Rough figures, taken from calculations and perturbed at random.

Note that the approximate DFT-r2SCAN segregation energy (from the interior of Si0.5Ge0.5) for Be substituting for Ge or Si at the Si0.5Ge0.5/Si(111) heterointerface (1.95×10¹⁴ per cm²) (remark: the alloy is an ordered stand-in) is -0.02 eV.
According to approximate DFT-r2SCAN, the segregation energy (from the interior of Si0.75Ge0.25) for the lithium interstitial defect at the interface formed by Si0.75Ge0.25 on the (110) face of silicon (0.6×10¹⁴ per cm²) (remark: the alloy is an ordered stand-in) equals 0.03 eV.
The predicted segregation energy (from the interior of Ge) for Al replacing Ge or Si at the interface between Ge and the Si(111) substrate (1.95×10¹⁴ per cm²), using approximate DFT-r2SCAN, is about 0.06 eV.
For cadmium sitting on aluminum or gallium sites where the AlAs layer meets the underlying GaAs(001) (0.78×10¹⁴ per cm²), approximate DFT-r2SCAN gives the segregation energy (from the interior of AlAs) as -0.12 eV.
Approximate DFT-r2SCAN puts the segregation energy (from the interior of Si) for Na as an interstitial at the interface of Ge on Si(110) (1.59×10¹⁴ per cm²) at -0.39 eV.
In this work, the segregation energy (from the interior of Ge) for H as an interstitial at the interface of Si0.5Ge0.5 on Ge(001) (1.55×10¹⁴ per cm²) (remark: the alloy is an ordered stand-in) at the approximate DFT-HSE06 level is about -0.2 eV.
The approximate DFT-HSE06 functional places the segregation energy (from the interior of Ge) for the sodium interstitial defect at the interface formed by GaAs on the (110) face of germanium (1.46×10¹⁴ per cm²) at -0.08 eV.
Next is interstitial Cl at the Al0.25Ga0.75As/GaAs(001) interface (1.56×10¹⁴ per cm²), where approximate DFT-r2SCAN puts the segregation energy (from the interior of Al0.25Ga0.75As) at about -0.08 eV.
The segregation energy (from the interior of Si) obtained with approximate DFT-HSE06 for Mg substituting for Ge or Si at the Si0.5Ge0.5/Si(001) heterointerface (1.69×10¹⁴ per cm²) (remark: the alloy is an ordered stand-in) is -0.5 eV.
For Ge in place of Al or Ga at the interface of Al0.25Ga0.75As on GaAs(001) (1.56×10¹⁴ per cm²), the segregation energy (from the interior of GaAs) at the approximate DFT-r2SCAN level of theory is about -0.01 eV.
For sulfur sitting on arsenic or phosphorus sites where the In0.5Ga0.5As layer meets the underlying InP(001) (0.72×10¹⁴ per cm²), the approximate DFT-r2SCAN segregation energy (from the interior of InP) is -0.11 eV.
